Properties predicted by machine learning for real and hypothetical materials (not simulated directly)

Au3CoFe2Ga4Zn2 in P-3m1, no. 164 by ML-r²SCAN -> modulus of elasticity in shear 31.2 GPa
(101) BaLi2Cl4 surface in Imma, no. 74 by ML-r2SCAN+rVV10 -> ionization energy 7.11 eV
potassium metavanadate in R3m, no. 160 by ML-DD-RSH-CAM with spin-orbit coupling -> predicted band-gap energy 5.17 eV
Zn3Ir2Y2 in C2/m, no. 12 by ML-r²SCAN -> Drude plasma energy ħΩ_p 3.89 eV
AsMo3N5 in Cmcm by ML-r²SCAN -> predicted band-gap energy 0.00 eV
InTiHfSc in P6_3mc, no. 186 by ML-r²SCAN -> predicted band-gap energy 0.00 eV
CdSrAs in P6_3/mmc, no. 194, H interstitial (H_{i}) by ML-DD-RSH-CAM (remark: further charges may be stable) -> (0/-) charge transition level above the VBM 0.19 eV
AgSm3SiS7 in P6_3, no. 173 by ML-HSE -> high-frequency dielectric constant 6.48
amorphous In30Ag14Ta56 by ML-r2SCAN+rVV10 (remark: a learned potential made the glass) -> formation energy 0.25 eV/atom
amorphous Ge26Sb22As12S40 by ML-r2SCAN+rVV10 (remark: a learned potential made the glass) -> density 4.24 g/cm3
amorphous Si86Ta14 oxide by ML-r²SCAN (remark: a learned potential made the glass) -> static relative permittivity 4.81
amorphous As54Ta46 oxide by an ML model of a learned potential -> density 5.06 g/cm3
Pd(111)/Ni2B(101) (CuAl2 type) by ML-r2SCAN+rVV10 (remark: this method failed a lab check) -> separation work 4.07 J/m^2
In14ZnTe in P4/mmm by ML-r²SCAN -> Drude plasma energy ħΩ_p 6.84 eV
Si–a-Al0.5Ge0.5O1.5N0.17 interface by ML-r2SCAN with hybrid band edges (remark: a learned potential made the glass; this method failed a lab check) -> electron injection barrier 0.64 eV
crystalline Nb3YN4 on an a-Al2O3 substrate by ML-r²SCAN (remark: a learned potential made the glass) -> unrelaxed work of separation 1.56 J/m^2
SnTe3O8 in Ia-3, no. 206, Sb substituting for Te (Sb_{Te}) by ML-HSE (remark: further charges may be stable) -> (+/0) charge transition level above the VBM 1.35 eV
amorphous zinc-nitrogen-sulfur (25 at.% Zn, 13 at.% N and 62 at.% S) by ML-r2SCAN+rVV10 (remark: a learned potential made the glass) -> density 3.00 g/cm3
WGe in Cmcm, no. 63, Ge vacancy diffusion, path: the easiest by ML-r2SCAN on a learned potential's paths -> migration energy 0.66 eV
AlAs/InP0.625Sb0.375, (001) orientation, at the in-plane lattice constant of InP by ML-HSE06 with spin–orbit coupling (remark: this method failed a lab check) -> VBM of AlAs relative to InP0.625Sb0.375 -0.81 eV
Cu23Ag17 in P1, (110) surface by ML-RPBE -> surface formation energy 0.84 J/m^2
GaCsC7Sb2 in C2/m, no. 12 by ML-r²SCAN -> ρ(300 K) 17.1 μΩ·cm
Ge/Si0.96875Ge0.03125, (110) orientation, at the in-plane lattice constant of Si0.5Ge0.5 by ML-HSE06 with spin–orbit coupling (remark: this method failed a lab check) -> VBM of Ge relative to Si0.96875Ge0.03125 0.80 eV
PbFe2H3P3O9 in I-4m2, no. 119 by ML-HSE -> predicted band-gap energy 3.66 eV